Crystal	Space group	Theory	Result
BaCu2SiSe3S	#1	ML-r²SCAN+rVV10 shifted to the HSE06 gap	refractive index in the long-wavelength limit 2.5
WPN3	#160	ML-DFT (r2SCAN)	bulk modulus divided by modulus of rigidity 1.8